Estimated by a model fitted to DFT

hexagonal MoP(10-10) with a monoclinic NbSe3(10-1) overlayer | ML-r²SCAN+rVV10 | ideal work of separation 0.4 J/m²
Cu(001) coating on rhombohedral trifluoride-structured AlF3(11−20) | ML-r²SCAN+rVV10 (remark: this method failed a lab check: a work of adhesion's change between two substrates) | ideal work of separation 0.3 J/m²
tetragonal BaTe2(112) with a tetragonal CuAu(110) overlayer | ML-r²SCAN+rVV10 (remark: this method failed a lab check: work of separation) | ideal work of separation 1.2 J/m²
fcc Cu(100) with a tetragonal Sn(101) overlayer | ML-r²SCAN+rVV10 | ideal work of separation 2.1 J/m²
CaF2-type NiSi2(111) with a cubic MgPd(111) overlayer | ML-r²SCAN+rVV10 | ideal work of separation 2.7 J/m²
tetragonal AlGaAs2(100) [zincblende (110)] with a B1 MgO(100) overlayer | ML-r²SCAN+rVV10 | ideal work of separation 0.5 J/m²
P-3m1 Ta2C(10-10) on I4/mmm Pt2Si(101) | ML-r²SCAN+rVV10 | ideal work of separation 4.5 J/m²
cubic Nb3Sn(100) with a cubic YbHg(100) overlayer | ML-r²SCAN+rVV10 | ideal work of separation 2.6 J/m²
Im-3m Mo(110) on Pm-3m TmAu(110) | ML-r²SCAN+rVV10 | ideal work of separation 3.3 J/m²
tetragonal FeNi(101) with a bct In(101) overlayer | ML-r²SCAN+rVV10 | ideal work of separation 2.4 J/m²
Fm-3m Au(111) on R-3m RbTbSe2(0001) | ML-r²SCAN+rVV10 (remark: this method failed a lab check: work of separation) | ideal work of separation 0.5 J/m²
B2 PrCd(100) with a face-centered cubic Pb(100) overlayer | ML-r²SCAN+rVV10 | ideal work of separation 1.7 J/m²
orthorhombic Pb2OClF(010) with a cubic ThN(100) overlayer | ML-r²SCAN+rVV10 (remark: this method failed a lab check: work of separation) | ideal work of separation 0.8 J/m²
orthorhombic MgB4(001) with a TiO2(101) [P42/mnm] overlayer | ML-r²SCAN+rVV10 | ideal work of separation 2.3 J/m²
rhombohedral TlBiS2(01-12) with a cubic SrHg(100) overlayer | ML-r²SCAN+rVV10 (remark: this method failed a lab check: work of separation) | ideal work of separation 1.8 J/m²
monoclinic As2Te3(001) with an orthorhombic Sb2S3(100) overlayer | ML-r²SCAN+rVV10 | ideal work of separation 0.3 J/m²
Pm-3m ThRh3(100) on Fd-3m Ge(100) | ML-r²SCAN+rVV10 (remark: this method failed a lab check: work of separation) | ideal work of separation 4.7 J/m²
R-3m KYS2(10-14) on Fm-3m NaBr(100) | ML-r²SCAN+rVV10 | ideal work of separation 0.6 J/m²
Fm-3m LiH(100) on Pnma YScO3(100) | ML-r²SCAN+rVV10 | ideal work of separation 0.9 J/m²
P4/mcc NbTe4(100) on I41/amd ThSiO4(100) | ML-r²SCAN+rVV10 (remark: this method failed a lab check: work of separation) | ideal work of separation 0.5 J/m²
hexagonal ZrB2(11-20) with an orthorhombic PdSi(011) overlayer | ML-r²SCAN+rVV10 | ideal work of separation 3.8 J/m²
mullite-type Bi2Al4O9(100) with a cubic SiGe(110) overlayer | ML-r²SCAN+rVV10 | ideal work of separation 1.4 J/m²
Fm-3m TiN(100) on Cmcm ScGe(111) | ML-r²SCAN+rVV10 | ideal work of separation 1.2 J/m²
scheelite-type CaWO4(001) with a cubic ZrN(100) overlayer | ML-r²SCAN+rVV10 (remark: this method failed a lab check: work of separation) | ideal work of separation 1.3 J/m²
NiAl(110) coating on BaO-ended cubic perovskite-structured BaSnO3(001) | ML-r²SCAN+rVV10 (remark: this method failed a lab check: a work of adhesion's change between two substrates) | ideal work of separation 0.9 J/m²
C2/m TiO(001) on Fm-3m DyH2(110) | ML-r²SCAN+rVV10 | ideal work of separation 2.3 J/m²
cubic SrZrO3(110) with an orthorhombic Sr3GeO(100) overlayer | ML-r²SCAN+rVV10 | ideal work of separation 0.8 J/m²
P4/mbm Nb3Si2(111) on Fm-3m CaO(100) | ML-r²SCAN+rVV10 (remark: this method failed a lab check: work of separation) | ideal work of separation 1.1 J/m²
hexagonal TaB2(0001) with a cubic LaNi2(111) overlayer | ML-r²SCAN+rVV10 | ideal work of separation 4 J/m²
Fm-3m Cu(111) on F-43m CuCl(110) | ML-r²SCAN+rVV10 (remark: this method failed a lab check: work of separation) | ideal work of separation 1.2 J/m²
B32 LiGa(110) with a hexagonal VP(10-10) overlayer | ML-r²SCAN+rVV10 | ideal work of separation 1.7 J/m²
orthorhombic Ru5Si3(010) with a cubic PdCu3(100) overlayer | ML-r²SCAN+rVV10 | ideal work of separation 3.7 J/m²